Rough figures, taken from calculations and perturbed at random

## polar orthorhombic HfO2 in Pca21, Si_Hf substitutional defect adjacent to a vacancy left by a missing O atom
approximate HSE06 results
+1/0 charge-state transition energy above the VBM: 4.32 eV

## beta-Si3N4, Ge on Si's site next to P on Si's site
approximate HSE06 results
remark: Ge_Si–P_Si(-3) has rearranged away from the named sites; some electrons of Ge_Si–P_Si(-3) may be the host's own; Ge_Si–P_Si(-5) has rearranged away from the named sites; some electrons of Ge_Si–P_Si(-5) may be the host's own; Ge_Si–P_Si(-5) may not be converged
-3/-5 ionization level above the VBM: 5.98 eV

## HfZrO4 in Pc, Al_Hf-C_O complex, an ordered alloy
approximate HSE06 results
thermodynamic 0/-3 level above the valence band: 3.9 eV

## monoclinic Ga2O3, C atom occupying an O site paired with N in place of one O atom
approximate HSE06 results
+1/-1 level relative to the VBM: 2.43 eV

## sapphire (Al2O3), complex of a Ga atom occupying an Al site and substitutional N on the O sublattice
approximate HSE06 results
transition level above valence band (0/-1): 2.77 eV

## alpha-quartz SiO2, first-neighbour pair formed by S substituting for O and the H_i defect
approximate HSE06 results
energy of the +1/-1 transition above the valence band top: 5.24 eV